Estimates for ideal, clean interfaces

Q: What does ML-r2SCAN+rVV10 give for Fd-3m LaRu2(111) on I4/mmm Pt2Si(101)?
A: The work of separation is 2.85 J/m².

Task: estimate the ML-r2SCAN+rVV10 result for P63/mmc ZrNi3(10-10) on Pm-3m YB6(111).
Answer: work of separation 3.3 J/m²

Task: estimate the ML-r2SCAN+rVV10 result for the monoclinic HfTe3(001)/hexagonal MnAs(10-10) interface.
Answer: work of separation 0.65 J/m²

Q: What does ML-r2SCAN+rVV10 give for the hexagonal SrCuAs(10-10)/orthorhombic Sb2Se3(100) interface?
A: The work of separation is 0.55 J/m².

Q: What does ML-r2SCAN+rVV10 give for the tetragonal InGaAs2(100) [zincblende (110)]/tetragonal PbF4(001) interface?
A: The work of separation is 2.09 J/m².

Q: What does ML-r2SCAN+rVV10 give for Fm-3m CoSi2(110) on P-3m1 Ta2C(0001)?
A: The work of separation is 4.89 J/m².

Task: estimate the ML-r2SCAN+rVV10 result for Fm-3m TaN(100) on Pnma BaCu2Se2(001) (remark: this method failed a lab check: work of separation).
Answer: work of separation 1.8 J/m²

Q: What does ML-r2SCAN+rVV10 give for the body-centered cubic Na(100)/hexagonal YSi2(10-11) interface?
A: The work of separation is 0.8 J/m².

Task: estimate the ML-r2SCAN+rVV10 result for the tetragonal CuAlSe2(110)/rhombohedral NaInS2(10-14) interface.
Answer: work of separation 0.6 J/m²

Task: estimate the ML-r2SCAN+rVV10 result for Pm-3m NbO(100) on Pnma BaCu2Se2(100) (remark: this method failed a lab check: work of separation).
Answer: work of separation 2.7 J/m²

Task: estimate the ML-r2SCAN+rVV10 result for the body-centered tetragonal Pa(101)/cubic HfC(100) interface.
Answer: work of separation 3.4 J/m²

Q: What does ML-r2SCAN+rVV10 give for Fm-3m TbTe(100) on P63/mmc Lu(10-10)?
A: The work of separation is 1.51 J/m².

Q: What does ML-r2SCAN+rVV10 give for the tetragonal AlInP2(100) [zincblende (110)]/rhombohedral KErS2(10-14) interface?
A: The work of separation is 0.73 J/m².

Task: estimate the ML-r2SCAN+rVV10 result for Pm-3m Ti3InN(100) on Im-3m Li(100).
Answer: work of separation 1.57 J/m²

Q: What does ML-r2SCAN+rVV10 give for the hexagonal BeO(11-20)/cubic BaF2(110) interface?
A: The work of separation is 0.63 J/m².

Q: What does ML-r2SCAN+rVV10 give for the hexagonal Ru(0001)/cubic PbSe(100) interface (remark: this method failed a lab check: work of separation)?
A: The work of separation is 1.96 J/m².

Task: estimate the ML-r2SCAN+rVV10 result for the trigonal Ac2O3(01-11)/tetragonal Rb2HgO2(101) interface.
Answer: work of separation 0.89 J/m²

Task: estimate the ML-r2SCAN+rVV10 result for the tetragonal CoPt(100)/cubic Yb(100) interface.
Answer: work of separation 3.86 J/m²

Task: estimate the ML-r2SCAN+rVV10 result for the WSi2(110)–Cr(110) interface (remark: this method has passed no lab check, and failed one on pairs that react).
Answer: work of separation 4.56 J/m²

Q: What does ML-r2SCAN+rVV10 give for the monoclinic LuNbO4(22-1)/trigonal PtS2(0001) interface?
A: The work of separation is 0.51 J/m².

Task: estimate the ML-r2SCAN+rVV10 result for the trigonal Er2O2Se(0001)/cubic PbSe(111) interface.
Answer: work of separation 0.32 J/m²

Q: What does ML-r2SCAN+rVV10 give for R-3m MoB2(01-12) on Pm-3m HfRu(100)?
A: The work of separation is 4.27 J/m².

Q: What does ML-r2SCAN+rVV10 give for Pm-3m ErMg(110) on Fm-3m DyH2(111)?
A: The work of separation is 1.58 J/m².

Task: estimate the ML-r2SCAN+rVV10 result for the tetragonal Cs2HgO2(110)/layered perovskite Ca3Ti2O7(100) interface.
Answer: work of separation 0.56 J/m²

Task: estimate the ML-r2SCAN+rVV10 result for the tetragonal Bi2O2Se(103)/cubic perovskite RbGeI3(110) interface.
Answer: work of separation 0.23 J/m²

Q: What does ML-r2SCAN+rVV10 give for P21/c Ag2SiS3(10-1) on Pbam Pb3O4(110)?
A: The work of separation is 0.4 J/m².

Q: What does ML-r2SCAN+rVV10 give for the MgCu2-type YPt2(110)/hexagonal Cr2AlC(0001) interface?
A: The work of separation is 4.02 J/m².

Q: What does ML-r2SCAN+rVV10 give for the ZnF2(110)–Hf(0001) interface (remark: this method failed a lab check: a work of adhesion's change between two substrates)?
A: The work of separation is 1.94 J/m².

Q: What does ML-r2SCAN+rVV10 give for P63mc CdSe(11-20) on R-3m NaHoS2(0001)?
A: The work of separation is 0.37 J/m².

Task: estimate the ML-r2SCAN+rVV10 result for the cubic Co2MnSi(110)/monoclinic Pt6Si5(001) interface.
Answer: work of separation 3.46 J/m²

Task: estimate the ML-r2SCAN+rVV10 result for the TiSi2(001) [Fddd]/cubic InP(111)B interface (remark: this method failed a lab check: work of separation).
Answer: work of separation 1.98 J/m²

Q: What does ML-r2SCAN+rVV10 give for P213 RuSi(100) on R-3m Al4C3(0001)?
A: The work of separation is 1.66 J/m².